Calculated results with some random noise added

Formula, Symmetry, System, Functional, Remark, Result
tetragonal ZrSiO₄ (zirconium orthosilicate), I4₁/amd, N_O-N_O complex, approximate HSE06, -, binding energy (positive if they attract) (between neutral defects) 1.62 eV
β-gallium(III) oxide, -, Li_Ga-Liᵢ complex, approximate HSE06, -, binding energy (positive if they attract) (Li_Ga(0) + Li_i(+1) → Li_Ga–Li_i(+1)) 0.56 eV
diamond cubic silicon, Fd-3m, N_Si-Te_Si complex, approximate HSE06, -, binding energy (positive if they attract) (Fermi level at the conduction band's bottom) 2.17 eV
bixbyite In2O3, Ia-3, Al on In's site next to Hf on In's site, approximate HSE06, -, binding energy (positive if they attract) (Al_In(0) + Hf_In(+1) → Al_In–Hf_In(+1)) -0.41 eV
baddeleyite-type hafnia, -, La_Hf-V_O complex, approximate HSE06, -, binding energy (positive if they attract) (between neutral defects) 4.42 eV
β-silicon nitride, -, V_Si-Oᵢ complex, approximate HSE06, v_Si–O_i(0) can rearrange into a lower defect; v_Si–O_i can rearrange into a lower defect; v_Si can rearrange into a lower defect, binding energy (positive if they attract) (v_Si(0) + O_i(0) → v_Si–O_i(0)) 2.67 eV
wurtzite aluminum nitride, -, Sc_Al-Si_Al complex, approximate HSE06, -, binding energy (positive if they attract) (between neutral defects) 0.86 eV
monoclinic ZrO2, P21/c, Cl on O's site next to Ge on Zr's site, approximate HSE06, Cl_O–Ge_Zr(+5) may not be converged; the host may rearrange around Cl_O–Ge_Zr(+5); the host may rearrange around Cl_O(+3), binding energy (positive if they attract) (Fermi level at the host's own trapped hole's level) 0.96 eV